Surrogate-model predictions

At the ML-r²SCAN level, Hf migration by the interstitial mechanism in SiC [F-43m] (3C, charge 0) shows a migration barrier of 1.9 eV.
According to ML-HSE06, diffusion of arsenic-site nitrogen via arsenic vacancies in aluminum arsenide [F-43m] (zinc-blende, singly positive) has a migration barrier of 3.07 eV.
According to surrogate HSE06, Se migration by the vacancy mechanism in ZrO2 [P21/c] (monoclinic, on O's site, paired with a vacancy of O, charge 0) has a migration barrier of 2.91 eV.